# Machine-learning estimates for materials that may not exist (not calculations)

## IrZrCr₂O₈ in Cmmm
ML-r2SCAN+U results
reflectance (450 nm): 19.3 %